Estimated by a model fitted to DFT

| formula | space group | case | method | result |
|---|---|---|---|---|
| zinc-blende SiGe | F-43m | nearest-neighbour configuration of a single Al atom replacing Ge and substitutional Sn on the Ge site, an ordered alloy | ML-predicted HSE06 | binding energy at E_F = the conduction band's bottom 0 eV |
| zinc-blende ZnS | - | interstitial O and the O interstitial side by side | ML-HSE06 | binding energy of the 0 complex 0.66 eV |